Rough figures, taken from calculations and perturbed at random.

Checked the approximate r²SCAN+rVV10 with HSE06 band edges valence band offset Ev(MgSe) − Ev(Sr3V2O8) for a cubic magnesium selenide (100)/palmierite-type strontium orthovanadate (01-12) junction and got about 3.7 eV.
The value we adopt for the approximate r2SCAN activation barrier for 3D migration (upper bound) of migration of the Mo interstitial in zircon-type ZrSiO4 (I4_1/amd, q=+2, unpaired electrons: 2) is 3.7 eV.
Result for the Ca-N pair (Ca_Al–N_O) in corundum (Al2O3), approximate HSE06 level, (0/−) charge transition level above the VBM: 2.21 eV.
With exchange and correlation described by approximate HSE06, the valence band offset Ev(In0.5Al0.5As) − Ev(In0.5Ga0.5As) for the In0.5Al0.5As/In0.5Ga0.5As(001) heterojunction is -0.23 eV.
Going by approximate PBE0, the binding energy of the complex (energy cost of separating the pair) for C_O⁶⁺ + Ga_Zr⁻ -> (C_O–Ga_Zr)⁵⁺ for the C-Ga pair (C_O–Ga_Zr) in monoclinic ZrO2 (remark: the host may rearrange around C_O–Ga_Zr(+5); C_O–Ga_Zr(+5) may not be converged; C_O(+6) may not be converged) should be about 2.5 eV.
With the approximate HSE06 functional, the metastable (−/2−) charge transition level below the CBM for the B-H pair (B_Si–H_i) in α-quartz SiO2 (remark: B_Si–H_i(-2) is lower with its parts further apart; the host may rearrange around B_Si–H_i(-2)) works out to 1.38 eV.
